Estimated by a model fitted to DFT

When the Si-Se pair (Si_Hf–Se_O) in monoclinic hafnium dioxide is calculated with ML-estimated HSE06 hybrid DFT (remark: shallow levels aren't counted), the (8+/6+) charge transition level above the VBM is 0.31 eV.
When the Sr-Nb pair (Sr_Ga–Nb_Ga) in gallium monoarsenide is calculated with estimated HSE06 hybrid DFT (remark: shallow levels aren't counted), the (+/0) charge transition level above the VBM is 0.72 eV.